Estimates from a network trained on simulations:

Formula & Symmetry & System & Theory & Result \\
\hline
(103)-oriented orthorhombic Hf$_{2}$TiS surface & Immm & - & ML-r2SCAN meta-GGA & fluorine adsorption energy calculated with the r²SCAN functional -2.67 eV \\
Co5AgRh4 & P4/mmm & (001) surface & ML-r2SCAN meta-GGA & oxygen adsorption energy calculated with the r²SCAN functional 1.01 eV \\
(100)-oriented cubic Mn$_{3}$Ni$_{12}$Sb surface & Im-3m & - & ML-r2SCAN meta-GGA & adsorption energy of OOH calculated with the r²SCAN functional 2.72 eV \\
Ni9Sn & Cmmm & (010) surface & an ML model of the study of adsorption in HSE06+D4 (starting from r²SCAN's structures) & HSE06-D4 E$_{ad}$ of H -0.75 eV \\
(210)-oriented orthorhombic ZrPdHg surface & Pnma & - & an ML model of the study of adsorption in HSE06+D4 (starting from r²SCAN's structures) & E$_{ads}$ of CH$_{3}$ (HSE06+D4) 0.14 eV \\
(100)-oriented orthorhombic MgCd$_{2}$S$_{3}$ surface & Cmc2$_{1}$ & - & an ML model of the study of adsorption in HSE06 (starting from r²SCAN+rVV10's structures) & DFT-HSE06 adsorption energy of atomic oxygen 2.40 eV \\
(110)-oriented orthorhombic Bi$_{2}$SnO$_{5}$ surface & Cmcm & - & ML-RPBE & energy of nitrogen adsorption with the revised Perdew–Burke–Ernzerhof (RPBE) functional 2.52 eV \\
TiBi & P4/nmm & (001) surface & ML-r2SCAN meta-GGA & adsorption energy of OH calculated with the r²SCAN functional -1.19 eV \\
(211)-oriented cubic Mo$_{7}$N$_{24}$ surface & Im-3m & - & ML-RPBE & energy of oxygen adsorption with the revised Perdew–Burke–Ernzerhof (RPBE) functional 0.34 eV \\
(310)-oriented monoclinic Ta$_{4}$Ga$_{7}$Pd$_{21}$W$_{3}$ surface & Cm & - & ML-RPBE & energy of carbon adsorption with the revised Perdew–Burke–Ernzerhof (RPBE) functional 2.21 eV \\
(103)-oriented tetragonal LaNi$_{2}$Sn$_{2}$ surface & I4/mmm & - & ML-r2SCAN meta-GGA & fluorine adsorption energy calculated with the r²SCAN functional -1.75 eV \\
(100)-oriented cubic MoC surface & Fm-3m & - & an ML model of the study of adsorption in HSE06+D4 (starting from r²SCAN's structures) & HSE06-D4 E$_{ad}$ of H -0.26 eV \\